Estimates, from a fitted model

For each compound: ML-estimated band gap [eV]; ML-estimated Young's modulus [GPa]; ML-estimated incompressibility [GPa]
MoSeTe, 1.15 80 47
Mn<sub>0.92</sub>Mg<sub>0.08</sub>PS<sub>3</sub>, 2.96 46.6 33
P1 Ba0.94Sr0.06CuI4O12, 2.47 45.5 34
Cs<sub>2.2</sub>K<sub>0.8</sub>Sb, 1.20 15.7 14
C2 AsSb<sub>3</sub>Si<sub>2</sub>Zn<sub>2</sub>, 1.17 87 63
Fm-3m Rb0.2Na1.8O, 3.35 66 48
Tl<sub>2</sub>GeS<sub>3</sub>, 2.09 23.3 21
FeP<sub>3</sub>, 0.37 297 140
Au<sub>4</sub>Sn<sub>3</sub>I<sub>12</sub>, 1.49 20.5 15
NaTbH2O7CN2, 4.13 46.1 42
Ni11H2CCl11, 1.88 47.2 47
R-3m Ba<sub>4</sub>Sn<sub>0.4</sub>Zr<sub>0.6</sub>Ru<sub>3</sub>O<sub>12</sub>, 0.59 122 130
K<sub>2</sub>LiCoAs<sub>2</sub>, 0.52 37.3 28
EuSiHg<sub>3</sub>S<sub>6</sub>, 2.08 49.7 45
Eu<sub>3</sub>VO<sub>2</sub>F<sub>10</sub>, 3.72 92 80
Bi<sub>2</sub>MgSe<sub>3.9</sub>S<sub>0.1</sub>, 0.63 53 44
Li<sub>2</sub>Cd<sub>3</sub>S<sub>4</sub>O<sub>12</sub>, 4.97 47.3 40
Mo0.72W0.28O1.44Se0.56, 1.24 159 120
S<sub>2</sub>Sr<sub>3</sub>I<sub>2</sub>O<sub>6</sub>, 4.26 46.6 39
Ca0.15Pr2Mg0.85IrO6, 0.70 170 160
KYHgS<sub>3</sub>, 3.06 51 38
Na<sub>5</sub>GaSe<sub>4</sub>, 2.80 29.5 26
Pbam Dy<sub>2</sub>SnS<sub>5</sub>, 1.53 98 80
Er<sub>2</sub>HgS<sub>4</sub>, 1.95 65 75
GeS<sub>0.16</sub>O<sub>1.84</sub>, 4.50 77 53
TlAgS<sub>0.5</sub>Se<sub>0.5</sub>, 0.78 34.3 36
CuIn<sub>0.84</sub>Cs<sub>0.16</sub>Se<sub>2</sub>, 1.15 52 48
MgSe2, 2.50 78 58
Rb2Li2MnO4, 1.91 65 54
AgGaGe<sub>0.8</sub>Si<sub>0.2</sub>Se<sub>4</sub>, 2.14 51 39
Ni<sub>0.62</sub>Fe<sub>0.38</sub>O, 2.80 184 170
SrAs<sub>2</sub>PdO<sub>7</sub>, 2.34 71 59